Machine-learning estimates, not calculations

## Pnma Cd$_{2}$GeAs$_{4}$ (001) covered by Pm-3m HoTl (110)
surrogate r2SCAN+rVV10 results
remark: this method failed a lab check: work of separation
separation work: 1.47 J/m^2